Surrogate-model predictions

surrogate HSE06 predicts that N at a site normally held by O immediately neighbouring the O vacancy in monoclinic HfO2 (remark: shallow levels aren't counted) has a position of the +4/+1 level above the VBM of 1.31 eV.